Estimates, from a fitted model

For each compound: ML-estimated enthalpy of formation from the elements [eV/at.]; ML-estimated melting point [K]
Si<sub>4</sub>Bi<sub>3</sub>, 0.11, 754
BiHgCl<sub>5</sub>, -0.90, 559
Tl<sub>2</sub>S<sub>3</sub>, -0.24, 663
Nb3CoPd3F24, -2.56, 678
SeH<sub>8</sub>O<sub>8</sub>, -0.90, 306
TaBr<sub>4</sub>, -1.04, 688
ReIn<sub>6</sub>, 0.00, 846
RuN<sub>2</sub>, 0.26, 1519
Ca<sub>0.97</sub>Fe<sub>0.03</sub>O, -3.23, 2646
Al<sub>2</sub>MgCa<sub>2</sub>I<sub>4</sub>F<sub>16</sub>, -2.86, 805
Sb<sub>4</sub>Te<sub>5</sub>, -0.12, 850
EuSr<sub>2</sub>AsO<sub>6</sub>, -2.92, 1971
Hf<sub>2</sub>Lu<sub>2</sub>O<sub>7</sub>, -3.80, 2651
monoclinic AlLi<sub>3</sub>I<sub>6</sub> (space group C2/c, monoclinic), -1.21, 620
DyK<sub>3</sub>Cl<sub>6</sub>, -2.42, 998
RbAg3O2, -0.52, 890
BaCs<sub>2</sub>S<sub>2</sub>, -1.69, 1235
orthorhombic BGa (space group Pbca, orthorhombic), 0.01, 919
RbClO<sub>2</sub>F<sub>2</sub>, -1.09, 382
Hf0.92Zr0.08C0.967 (space group Fm-3m), -1.09, 3946
InSb<sub>2</sub>, -0.09, 670
rhombohedral Mo<sub>2</sub>Pd<sub>5</sub> (space group R-3m, rhombohedral), -0.09, 1690
cubic W<sub>2</sub>Y (space group Fd-3m, cubic), 0.05, 2610
Ag<sub>3</sub>Zn<sub>2</sub>Na<sub>4</sub>SbO<sub>7</sub>, -1.31, 1019